Approximate values from a learned model for real and hypothetical materials:

[ML-r2SCAN+rVV10] Pd(SO₄)₂·2H₂O (space group P2₁/c, No. 14): predicted bandgap energy = 1.87 eV